Surrogate-model predictions

We ran ML-r2SCAN+rVV10 on Zr₉S₂(001) [I4₁/amd]/MoSi₂(001) [I4/mmm] and found that its ideal work of separation (W_sep) is 4.12 J/m².
We ran ML-r2SCAN+rVV10 on RuAl(110) [Pm-3m]/Ag₃AsS₃(11-20) [R3c] (remark: this method failed a lab check: work of separation) and found that its ideal work of separation (W_sep) is 1.9 J/m².
When R-3m YOF(0001) on Cmcm DyCl3(021) is calculated with ML-r2SCAN+rVV10, the ideal work of separation (W_sep) is 0.35 J/m².
When CoPt(101) [P4/mmm]/GaF₃(01-12) [R-3c] is calculated with ML-r2SCAN+rVV10 (remark: this method failed a lab check: work of separation), the ideal work of separation (W_sep) is 0.52 J/m².
When ZnGeN₂(010) [Pna2₁]/ZrO₂(100) [P4₂/nmc] is calculated with ML-r2SCAN+rVV10, the ideal work of separation (W_sep) is 1.46 J/m².
When Hf₅Al₃N(10-10) [P6₃/mcm]/MnS(100) [Fm-3m] is calculated with ML-r2SCAN+rVV10 (remark: this method failed a lab check: work of separation), the ideal work of separation (W_sep) is 1.48 J/m².
We ran ML-r2SCAN+rVV10 on IrGe₄(10-11) [P3₁21]/Pd₃Sn(110) [Pm-3m] and found that its ideal work of separation (W_sep) is 2.8 J/m².
When PmPo(100) [Fm-3m]/Au(111) [Fm-3m] is calculated with ML-r2SCAN+rVV10, the ideal work of separation (W_sep) is 1.75 J/m².
When Os(0001) [P6₃/mmc]/SrAg₅(0001) [P6/mmm] is calculated with ML-r2SCAN+rVV10, the ideal work of separation (W_sep) is 3.05 J/m².
When TiAl₃(112) [I4/mmm]/ScSb(100) [Fm-3m] is calculated with ML-r2SCAN+rVV10, the ideal work of separation (W_sep) is 1.61 J/m².
We ran ML-r2SCAN+rVV10 on Tl(0001) on MoN-ended MoN(11−20) (δ-MoN structure) (remark: this method has passed no lab check, and failed one on pairs that react) and found that its separation work is 1.52 J/m².
We ran ML-r2SCAN+rVV10 on PdTe(0001) [P6₃/mmc]/SrCuAs(0001) [P6₃/mmc] (remark: this method failed a lab check: work of separation) and found that its ideal work of separation (W_sep) is 1.64 J/m².
We ran ML-r2SCAN+rVV10 on the ZrO₂(210) (polar orthorhombic hafnia type)/Ti(0001) interface (remark: this method failed a lab check: a work of adhesion's change between two substrates) and found that its separation work is 2.51 J/m².
When ThN(111) [Fm-3m]/HgI₂(001) [P4₂/nmc] is calculated with ML-r2SCAN+rVV10 (remark: this method failed a lab check: work of separation), the ideal work of separation (W_sep) is 2.21 J/m².
We ran ML-r2SCAN+rVV10 on Pd₂Ge(10-10) [P-62m]/TaON(111) [P2₁/c] (remark: this method failed a lab check: work of separation) and found that its ideal work of separation (W_sep) is 1.56 J/m².
When WSi₂(001) [I4/mmm]/SrS(100) [Fm-3m] is calculated with ML-r2SCAN+rVV10 (remark: this method failed a lab check: work of separation), the ideal work of separation (W_sep) is 0.76 J/m².